# Surrogate-model predictions for known or invented materials (not simulated directly)

AlAs/In0.5625Ga0.4375As0.3125P0.6875 on InP(001) by ML-HSE06 + SOC (remark: this method failed a lab check) → VBO (first layer − the second layer) -0.20 eV
In₄Ge₃Bi₄Te₂O₁₆ (C2/c, no. 15) by ML-HSE06 hybrid DFT → optical dielectric constant 5.09